Estimated by a model fitted to DFT

compound  symmetry  case  method  migration barrier [eV]
In2O3  Ia-3  Cd migration by the vacancy mechanism, bixbyite, on In's site, paired with a vacancy of In, charge -4  ML-predicted r2SCAN  2.05